Approximate values from a learned model.

formula	space group	case	method	remark	result
Zr	P63/mmc	dilute Ag solute	ML-r²SCAN	-	E_sol relative to the pure solute element 0.29 eV
trigonal Sc-Mg-Zn compound ScMg4Zn7	#156	-	ML-r²SCAN	-	estimated band-gap energy 0.00 eV
ScTiVO4	P4322	-	ML-HSE06	-	estimated band-gap energy 2.00 eV
orthorhombic Cs3Ge2Br4Cl3	#44	-	ML-r2SCAN+rVV10	-	mh 0.176 m_0
orthorhombic ZnCuZrO4 (zinc copper zirconium oxide)	#74	at 300 K	ML-r2SCAN+U	-	isotopically pure lattice thermal conductivity 8.4 W/m·K
rhombohedral Si2O7 (20-25)	#166	-	ML-r²SCAN	-	surface formation energy 0.53 J/m^2
tetragonal YTi2N3 (yttrium titanium nitride)	#139	-	ML-r²SCAN	-	estimated band-gap energy 0.00 eV
trigonal dizinc stannate (01-11)	#164	-	ML-r²SCAN	-	ionization energy 6.34 eV
monoclinic CuZn2GaTe4 (copper zinc gallium telluride)	#7	(1 1 -1) slab	ML-r2SCAN+rVV10	-	ionization energy 5.03 eV
In0.25Ga0.75As0.5625P0.4375/AlGaAs (Al content 81.25%) heterojunction (substrate: GaAs(001))	-	-	ML-HSE06 + SOC	this method failed a lab check	electron barrier from In0.25Ga0.75As0.5625P0.4375 into Al0.8125Ga0.1875As 0.20 eV
rhombohedral SnZnCu2Se3S	#146	at 300 K	ML-r²SCAN	-	isotopically pure lattice thermal conductivity 6.3 W/m·K
a-Sb–Te–Se (11 at.% Sb, 75 at.% Te and 14 at.% Se)	-	-	ML-r2SCAN+D3	a learned potential made the glass	energy of formation per atom 0.06 eV per atom
PbZrO3/Ba0.5Sr0.5Hf0.25Ti0.75O3 heterojunction (substrate: KNbO3(001))	-	-	an ML model of a dielectric-dependent hybrid + SOC	this method failed a lab check	hole barrier from PbZrO3 into Ba0.5Sr0.5Hf0.25Ti0.75O3 0.75 eV
In2AsP	I-42d	neutral In vacancy, In-rich	ML-r²SCAN	-	defect formation energy 4.05 eV
film of Ru(0001) on TiN(110)	-	-	ML-r2SCAN+rVV10	this method failed a lab check	work of separation 3.98 J/m^2
orthorhombic InPt3As8 (indium platinum arsenide)	#38	-	ML-r²SCAN	-	electron-phonon resistivity at 300 K 49 μΩ·cm
ZrO2 with a MoSb metal gate	-	-	ML-r²SCAN	a learned potential made the glass	unrelaxed W_sep 0.37 J/m^2
Sc3SiO6	Ia-3	(111) surface	ML-r²SCAN	-	ionization energy 4.32 eV
triclinic K4TeO5	#2	-	ML-PBEsol+U	without LO-TO splitting	highest phonon wavenumber at q = 0 (without LO–TO splitting) 650 1/cm
trigonal Mg-Pb-Bi compound Mg2PbBi2	#164	-	ML-HSE06	-	estimated band-gap energy 0.17 eV
a-Si–Te–S (17 at.% Si, 60 at.% Te and 23 at.% S)	-	-	ML-r2SCAN+rVV10	a learned potential made the glass	ΔE_form -0.16 eV per atom
orthorhombic La2NiO4 (lanthanum nickel oxide)	#64	neutral La vacancy defect (Vac_La), La-rich	ML-r2SCAN+U	-	defect formation energy 9.70 eV
CoSeO4·H2O	C2/c	-	ML-r2SCAN+U and HSE06	-	static k value 6.45
PtSb(10-11)/CdZnTe2(100) [zincblende (110)] stack	-	-	ML-r2SCAN+rVV10	this method failed a lab check	work of separation 0.97 J/m^2
PbHfO3/CaSnO3 on BaSnO3(001)	-	-	an ML model of a dielectric-dependent hybrid + SOC	this method failed a lab check	hole barrier from PbHfO3 into CaSnO3 1.35 eV
orthorhombic Na2GeBr4	#55	-	ML-r2SCAN+rVV10	-	estimated band-gap energy 2.85 eV
Sr0.5Pb0.5HfO3/BaTiO3 heterojunction (substrate: PbSnO3(001))	-	-	an ML model of a dielectric-dependent hybrid + SOC	this method failed a lab check	electron barrier from Sr0.5Pb0.5HfO3 into BaTiO3 -1.59 eV
trigonal Mo-Nb-W compound Mo14NbW	#164	-	ML-r²SCAN	-	formation enthalpy -0.01 eV per atom
In0.3125Al0.1875Ga0.5As/In0.25Al0.75P0.5Sb0.5 heterojunction (substrate: InP(001))	-	-	ML-HSE06 + SOC	this method failed a lab check	hole barrier from In0.3125Al0.1875Ga0.5As into In0.25Al0.75P0.5Sb0.5 0.00 eV
Mo3Ga on ZnSe(110)	-	-	ML-r²SCAN	-	interfacial energy per unit area (γ_int) 1.66 J/m^2
film of Cr(110) on Si2N2O(010)	-	-	ML-r2SCAN+rVV10 with HSE06 band edges	-	Schottky barrier height for electrons 3.78 eV
tetragonal Ag2BeSnSe4 (silver beryllium tin selenide)	#82	Al incorporated on the Be sublattice (Al_Be)	ML-DD-RSH-CAM	further charges may be stable	(0/+) defect level above the top of the valence band 1.81 eV